README: all listed values are machine-learned estimates of what the stated method would give and should not be cited as calculations or measurements. Some random noise has been added.

According to ML-estimated r2SCAN, the bulk-to-interface segregation energy for an interface between Ru and Si(110) containing a single Ni interstitial (remark: an idealized interface) equals -1.8 eV.
Going by ML-estimated r2SCAN, the energy of segregation (dopant at the optimal interface site minus dopant in the semiconductor) for an extra Au atom between lattice sites located at the SiGe(001)/Au (fcc) boundary (remark: an idealized interface) should be -2.3 eV.
The value we adopt for the ML-estimated HSE06 binding energy (neutral pair relative to its separate neutral parts, positive if bound) of Br substituting for C in the first coordination shell of the Si vacancy in 3C-SiC is 6.4 eV.
In the ML-estimated HSE06 description of AlAs (F-43m) containing an interstitial Nb atom and one Sr atom in place of a host Al atom as nearest neighbours (remark: all defects neutral), the binding energy is 2.28 eV.
Within ML-estimated r2SCAN, the relaxed work of separation for an overlayer of NiAl(110) on ZrSi(111) (FeB structure) with Cl at 0.61 monolayer coverage at the buried interface (remark: not checked against measurements) comes to about 0.1 J/m2.
System: a defect pair in zinc-blende CdTe with an interstitial Co atom next to one Al atom in an interstitial position; functional: ML-estimated HSE06; binding energy (cost of moving the two defects far apart, all species neutral): 1.82 eV.
The ML-estimated HSE06 prediction for the binding energy (cost of moving the two defects far apart, all species neutral) of one vanadium atom in place of a host Si atom adjacent to one W atom in an interstitial position in Si is about 1.8 eV.
We consider the Ag(001)/Fe2P-type Pd2Si(11-21) interface after the addition of 11.3 atoms/nm² of Si (remark: this method has passed no lab check, and failed one on pairs that react), for which the ML-estimated r2SCAN+rVV10 work of separation is 1.89 J/m2.
Using ML-estimated HSE06, we find that the neutral-state binding energy for the O_Si substitutional defect with substitutional Ga on the Ge site as its nearest neighbour in SiGe (F-43m) is 1.54 eV.
What does ML-estimated r2SCAN give for the energy of segregation (dopant at the optimal interface site minus dopant in the semiconductor) of an extra Li atom between lattice sites at an interface site in the Nb3Ge/Si(001) stack (remark: an idealized interface)? about -0.8 eV.
